Neural-network predictions for materials that may not exist (not first-principles results)

At the ML-HSE06 with spin–orbit coupling level, a Mg0.125Cd0.125Zn0.75O/Mg0.3125Cd0.0625Zn0.625O heterostructure, pseudomorphic on ZnO(10−10) (remark: this method failed a lab check) shows a valence-band edge of Mg0.125Cd0.125Zn0.75O above that of Mg0.3125Cd0.0625Zn0.625O of 0.20 eV.

According to ML-HSE06 with spin–orbit coupling, an In0.375Ga0.625As0.6875Sb0.3125/Al0.6875Ga0.3125As0.4375Sb0.5625 heterostructure, pseudomorphic on InP(001) (remark: this method failed a lab check) has a valence-band edge of In0.375Ga0.625As0.6875Sb0.3125 above that of Al0.6875Ga0.3125As0.4375Sb0.5625 of 0.21 eV.